# Approximate values from a learned model for possibly hypothetical materials (not simulated directly)

We ran ML-r2SCAN+rVV10 with HSE06 band edges on Pm-3m NdZn(110) on P61 In2Se3(10-10) (remark: this method failed a lab check; 4f levels left out) and found that its Φ_Bn is 0.23 eV.
When CrAl5 [No. 65] is calculated with ML-r2SCAN, quasi-harmonic to first order, the mean linear thermal expansion coefficient at 300 K from r2SCAN is 15.9 10⁻⁶/K.
When BaCaSn [No. 62] is calculated with ML-r²SCAN, the static dielectric constant ε_0 is 26.0.
We ran ML-HSE on a-Si0.14Sb0.23S0.63 (remark: a learned potential made the glass) and found that its predicted bandgap without tail states is 2.75 eV.
When Sr2Ca5Al2 [No. 64] is calculated with ML-r²SCAN, the plasma frequency is 2.12 eV.
We ran ML-r²SCAN on Y dissolved in Ir at 700 K and found that its GB segregation free energy is -1.46 eV.
We ran ML-r2SCAN+rVV10 with HSE06 band edges on an orthorhombic Si2CN4(100)/cubic BaSe(100) junction, lattice match 2 and found that its ΔE_v (Si2CN4 relative to BaSe) is -1.22 eV.
When the (110) face of La6BO6N3 [No. 36] is calculated with ML-r²SCAN, the E_vac − E_VBM is 3.47 eV.
When a neutral Ca-site vacancy in CsCa23Zr3TaO32 [No. 42] (μ_Ca at the Ca-rich limit) is calculated with ML-r²SCAN, the formation energy is 8.08 eV.
We ran ML-r²SCAN on a ZrTl electrode on SiO2 (remark: a learned potential made the glass; this method failed a lab check) and found that its effective work function is 3.98 eV.
We ran ML-r2SCAN+rVV10 on C10H11Cl4GaN2 [No. 36] and found that its hole effective mass is 6.8 m_e.
When K3Cr2P3S12 [No. 14] is calculated with ML-r2SCAN and r2SCAN+rVV10, the static dielectric constant ε_0 is 7.6.
We ran ML-r2SCAN+rVV10 on the SiO2(001) (I-42d)/TaN(10-10) (P-6m2) interface (remark: this method failed a lab check) and found that its work of separation W_sep is 1.81 J m-2.
We ran ML-r2SCAN with HSE06 band edges on a Sb-for-Ge substitution in SrCa3Ge2 [No. 26] (in the growth environment that most promotes this defect) (remark: further charges may be stable) and found that its formation energy with the Fermi level at midgap is -0.01 eV.
We ran ML-r²SCAN on HfMg9Pd3 [C2/m] and found that its formation energy from the elements is -0.31 eV per atom.
When Pb(111) deposited on rock salt-structured NbN(001) is calculated with ML-r2SCAN+rVV10 (remark: this method failed a lab check), the work of separation W_sep is 1.05 J m-2.
When La0.56Mg0.23Al0.21 amorphous alloy is calculated with ML-r²SCAN (remark: a learned potential made the glass), the formation energy is -0.09 eV per atom.
We ran ML-r2SCANh on Hf7SnO16 [P-1] and found that its formation energy from the elements is -3.58 eV per atom.
We ran ML-r²SCAN on Ba2Ru2Si2C [C2/m] and found that its plasma frequency is 2.82 eV.
When monolayer arsenene on Sc(10-10) is calculated with ML-r2SCAN+rVV10, the work per unit area to rigidly separate the interface is 5.82 J m-2.
When CaSr6ZnO8 [P-1] is calculated with ML-r²SCAN (remark: without LO-TO splitting), the highest optical phonon frequency at Γ is 507 1/cm.
When the (001) surface of Bi4SbSe7 [Cm] is calculated with an ML model of the study of adsorption in HSE06 (starting from r2SCAN's structures), the S adsorption energy (HSE06) is 0.20 eV.
We ran ML-RPBE on the (010) face of ThZnGa2 [No. 63] and found that its DFT-RPBE adsorption energy E_ads of H is -0.03 eV.
We ran ML-r²SCAN on Zn2Ga3Ge5 [P-3m1] and found that its plasma frequency is 4.23 eV.
We ran ML-r2SCAN+rVV10 on BaAu2GeTe2S2 [No. 5] and found that its hole effective mass is 0.47 m_e.
We ran ML-r²SCAN on GeSi2N2 [No. 36] and found that its effective mass of electrons is 0.46 m_e.
We ran ML-r²SCAN on the AlN(10-10)/Y2C interface and found that its areal energy density of the interface is 1.07 J m-2.
We ran ML-r2SCAN+rVV10 on the orthorhombic Y4C5(010)/cubic ZnAl2O4(111) interface (remark: this method failed a lab check) and found that its work of separation W_sep is 3.36 J m-2.
When the rhombohedral SnSb2Te4(0001)/hexagonal ZrB2(0001) interface is calculated with ML-r2SCAN+rVV10 (remark: this method failed a lab check), the work of separation W_sep is 2.37 J m-2.
When amorphous Pb51Al49 oxide is calculated with ML-r2SCAN with HSE06's shift (remark: a learned potential made the glass; this method failed a lab check), the predicted Tauc gap energy E_T is 3.22 eV.
When Y2Ir3AuGe4 [No. 115] is calculated with ML-r²SCAN, the formation energy from the elements is -0.71 eV per atom.
When Sc5Co4Pt [No. 123] is calculated with ML-r²SCAN, the bulk modulus B is 110 GPa.